Surrogate-model predictions

When F-43m BAs(110) on Pna21 MgSiN2(100) is calculated with surrogate r2SCAN+rVV10, the ideal work of separation is 2.12 J/m².
We ran surrogate r2SCAN+rVV10 on YIr2(110) deposited on ZnGeP2(110) (remark: this method failed a lab check: work of separation) and found that its ideal work of separation is 3.23 J/m².
We ran surrogate r2SCAN+rVV10 on WN(10-10) deposited on orthorhombic BaTiO3(100) (remark: this method failed a lab check: work of separation) and found that its ideal work of separation is 1.52 J/m².
When Im-3m Ir3Ge7(100) on P4/nmm TaMoN(001) is calculated with surrogate r2SCAN+rVV10, the ideal work of separation is 1.73 J/m².
When PrPt2(111) deposited on Au(100) is calculated with surrogate r2SCAN+rVV10, the ideal work of separation is 3.01 J/m².
When FeAs2(010) deposited on Sr3P2O8(01-12) is calculated with surrogate r2SCAN+rVV10, the ideal work of separation is 0.49 J/m².
We ran surrogate r2SCAN+rVV10 on cubic La(100) deposited on Ru(0001) and found that its ideal work of separation is 3.57 J/m².
When Zr5Te4(110) deposited on Ta(100) is calculated with surrogate r2SCAN+rVV10, the ideal work of separation is 2.16 J/m².
When ScSi(001) deposited on FePt(101) is calculated with surrogate r2SCAN+rVV10, the ideal work of separation is 3.05 J/m².
We ran surrogate r2SCAN+rVV10 on Ca2PI(10-14) deposited on HfPdSn(100) and found that its ideal work of separation is 1.69 J/m².
We ran surrogate r2SCAN+rVV10 on SnSe2(0001) deposited on TlSbTe2(0001) and found that its ideal work of separation is 0.27 J/m².
We ran surrogate r2SCAN+rVV10 on TaMoN(001) deposited on IrO2(100) and found that its ideal work of separation is 3.14 J/m².